# Surrogate-model predictions for possibly hypothetical materials (not first-principles results)

At the ML-r²SCAN+rVV10 with HSE06 band edges level, P6_3/mmc WS2(0001) on top of P4mm PbTiO3(100) shows a valence band lineup (WS2 measured from PbTiO3) of 0.5 eV. At the ML-r²SCAN+rVV10 level, bilayer RuOCl2 (remark: this method failed a lab check) shows a work of separation of 0.27 J/m². At the ML-r²SCAN+rVV10 with HSE06 band edges level, an O substitutional on Cr (O_Cr) in CrS2 (chromium disulfide) in #160 (remark: further charges may be stable) shows an acceptor ionization energy (0/-1) of 0.7 eV. According to ML-r2SCAN, DyScAl2Se4O13 in #4 has a modulus of rigidity (G) of 44 GPa. According to ML-r²SCAN+rVV10 with HSE06 band edges, R-3m LaCuO2(01-12) with a Cmcm SrSn(001) overlayer (remark: this method failed a lab check) has an n-SBH of 1.1 eV. According to ML-HSE06, Si-La-O-N glass (cation ratio Si:La = 95:5, N/(N+O) = 0.14) (remark: a learned potential made the glass) has a predicted bandgap with tail states of 4.9 eV. At the ML-r²SCAN+D3 level, Ge–Sb–Se glass (11 at.% Ge, 6 at.% Sb and 83 at.% Se) (remark: a learned potential made the glass) shows an E_form of 0.0 eV atom⁻¹. According to ML-r²SCAN+rVV10, amorphous Ge16As30Se54 (remark: a learned potential made the glass) has a mass density ρm of 4.3 g/cm3. According to ML-HSE06+SOC, the In0.125Al0.1875Ga0.6875Sb/In0.6875Al0.3125As heterojunction grown on InAs(001) (remark: this method failed a lab check) has a valence band lineup (In0.125Al0.1875Ga0.6875Sb measured from In0.6875Al0.3125As) of 0.7 eV. At the ML-r2SCAN level, the (11-20) surface plane of Ti2PO2 in #160 shows a work function Φ of 4.1 eV. At the ML-r²SCAN+rVV10 with HSE06 band edges level, Sr(111)/SnO2(110) shows an n-SBH of -0.7 eV. According to ML-HSE06, ThAgSn in F-43m has a predicted energy gap of 0.1 eV. According to ML-r2SCAN, La0.55Si0.4Ta0.05Ox glass (remark: a learned potential made the glass) has an E_form of -3.4 eV atom⁻¹. According to ML-HSE06+SOC, the Al0.9375Ga0.0625As0.875P0.125/Hg0.625Mg0.375S0.5625Se0.4375 heterojunction grown on GaAs(001) (remark: this method failed a lab check) has a valence band lineup (Al0.9375Ga0.0625As0.875P0.125 measured from Hg0.625Mg0.375S0.5625Se0.4375) of 0.3 eV. According to ML-r2SCAN, a neutral Fe vacancy in FeCl3 in Cmcm (Fe-rich) has an energy of formation of 5.8 eV. According to ML-r2SCAN, a Ni3Al gate on a-ZrO2 (remark: a learned potential made the glass) has an unrelaxed work of separation of 2.0 J/m². At the ML-r²SCAN+rVV10 level, Ca3Ce2TiAs6 in #12 shows an E_form of -1.4 eV atom⁻¹. According to ML-r²SCAN+rVV10, the (113) surface plane of Ta2Te in #129 has a work function Φ of 3.8 eV. According to an ML model of a learned potential, Si0.53La0.44Ti0.03Ox glass has a ρ_mass of 4.3 g/cm3. At the ML-r2SCAN level, MoNi on amorphous ZrO2 (remark: a learned potential made the glass; this method failed a lab check) shows a metal gate effective work function of 4.2 eV. At the ML-HSE06 level, InHf9TaO21 in #2 shows a predicted energy gap of 2.4 eV. According to ML-r2SCAN, InSbO4·H2O in #2 has a predicted energy gap of 2.5 eV. At the ML-r2SCAN level, C13H12BrF3O2 in #4 shows a static k value of 3.7. At the ML-r2SCAN level, amorphous SiO2/HfO2 with an oxide layer of 75% Pa and 25% Nb (remark: a learned potential made the glass; this method failed a lab check; the HfO2 is largely crystalline) shows a threshold-voltage change (ΔVTH) of -0.20 V. At the ML-r²SCAN+rVV10 with HSE06 band edges level, Ru(0001) on Ta3N5(110) (pseudobrookite structure) shows an n-SBH of 0.6 eV. At the ML-r²SCAN with HSE06 band edges level, a Hf-on-Zn antisite (Hf_Zn) in ZnHfO3 in #186 (remark: further charges may be stable) shows a charge-state transition level (+1/0) referenced to the VBM of 4.5 eV. According to ML-r2SCAN, TiAl2Zn2Fe7 in Cmcm has an electrical resistivity at 300 K of 33 micro-ohm cm. At the ML-r²SCAN+rVV10 level, Ni5AlSe2 in #139 shows a bare plasma frequency ωpl of 2.7 eV. At the ML-r2SCAN level, TcNi2Ir2 in #71 shows a predicted energy gap of 0.0 eV. At the ML-r2SCAN level, ZnAl4ZrN6 in #8 shows an effective hole mass of 2.1 mₑ. At the ML-r2SCAN level, Lu4O(SO4) in #82 shows an ε_elec from r2SCAN of 4.5. According to ML-r2SCAN, BaMgPtAl in #160 has a predicted energy gap of 0.0 eV.